A fitted model's guesses for possibly hypothetical materials (not first-principles results).

With ML-r2SCAN+rVV10, we obtain for C10H12O14Lu2 (P-1) an E(VB) − E(VB−1) of 0.034 eV.